| compound | space group | theory | remark | highest optical phonon frequency at Γ [cm⁻¹] |
|---|---|---|---|---|
| rhombohedral Y4Cr3Si6O21 | R3, rhombohedral | ML-DFT (r2SCAN) | without LO-TO splitting | 1078 |
| monoclinic Sn8SeS12O3 | Cc, monoclinic | ML-r2SCAN+rVV10 | without LO-TO splitting | 615 |
| BiMnO5 | C2/c | ML-DFT (r2SCAN) | without LO-TO splitting | 918 |
| tetragonal BiSeBr | P4/nmm, tetragonal | ML-r2SCAN+rVV10 | without LO-TO splitting | 188 |
| Tl3TaSe4 | P-43m | ML-r2SCAN+rVV10 | without LO-TO splitting | 254 |
| triclinic Sr2P2TeO9 | P-1, triclinic | ML-r2SCAN+U | without LO-TO splitting | 1175 |
| CaVSiO5 | P-1 | ML-r2SCAN+U | without LO-TO splitting | 979 |
| Mg10Ag4SnBi2As10 | P4/mmm | ML-DFT (r2SCAN) | without LO-TO splitting | 277 |